{"formula": "bilayer CoTe", "xc": "ML-r²SCAN+rVV10", "remark": "this method failed a lab check", "work of separation [J/m²]": 0.37}
{"formula": "orthorhombic CaZrO₃(001) covered by trigonal SrMg₂Bi₂(0001)", "xc": "ML-r²SCAN+rVV10", "remark": "this method failed a lab check", "work of separation [J/m²]": 1.1}
{"formula": "RhAlF₆(01-12)", "sg": "R-3, rhombohedral", "case": "from the bulk band edges", "xc": "ML-r2SCAN", "ionization potential [eV]": 9.1}
{"formula": "Yb₃Si₅/N-terminated diamond(111) stack", "xc": "ML-r2SCAN", "interface energy [J/m²]": 4.2}
{"formula": "CuBa(101)", "sg": "Pnma, orthorhombic", "xc": "ML-RPBE", "adsorption energy of C by RPBE [eV]": 3.0}
{"formula": "Al₀.₆₂₅Ga₀.₃₇₅As₀.₂₅P₀.₇₅/GaP heterostructure, strained to GaAs (001)", "xc": "ML-HSE06 + SOC", "remark": "this method failed a lab check", "hole barrier from the first layer into the second [eV]": -0.3}
{"formula": "PbGa2I6", "sg": "R3", "xc": "ML-r²SCAN+rVV10", "shear modulus [GPa]": 6}
{"formula": "amorphous 35.1P₂O₅–48.6TeO₂–16.2BaO (mol%)", "xc": "ML-r²SCAN+rVV10", "remark": "a learned potential made the glass", "formation energy [eV/atom]": -2.0}
{"formula": "CuInGeSe4", "sg": "I-4", "case": "B on Ge's site", "xc": "ML-r²SCAN+rVV10 with HSE06 band edges", "remark": "further charges may be stable", "transition level above valence band (0/-1) [eV]": 0.2}
{"formula": "Rh host with Se solute at T = 450 K", "xc": "ML-r2SCAN", "free energy of segregation to grain boundaries [eV]": -1.2}
{"formula": "amorphous 67.8ZnO–14.9Ga₂O₃–17.2HfO₂ (mol%)", "xc": "ML-r2SCAN", "remark": "a learned potential made the glass", "static dielectric constant": 14}
{"formula": "BaSrScAlS5", "sg": "P21/m", "xc": "ML-r²SCAN+rVV10", "predicted band gap [eV]": 1.9}
{"formula": "monoclinic SrAl₄O₇(100)/cubic GaAs(100) stack, fit 2", "xc": "ML-r²SCAN+rVV10 with HSE06 band edges", "valence offset (film less substrate) [eV]": -3.3}
{"formula": "LiZn2Ba15", "sg": "P-6m2", "xc": "ML-r²SCAN, quasi-harmonic to first order", "mean linear thermal expansion at 300 K by r2SCAN [10⁻⁶/K]": 22}
{"formula": "CaZnSi₂O₆", "sg": "R-3, rhombohedral", "case": "C_O center, defect formation energy minimized over growth conditions", "xc": "ML-r²SCAN with HSE06 band edges", "remark": "further charges may be stable", "formation energy with Fermi level in mid gap [eV]": 5.0}
{"formula": "monolayer PbI2 on Pd(100)", "xc": "ML-r²SCAN+rVV10", "unrelaxed work of separation [J/m²]": 1.6}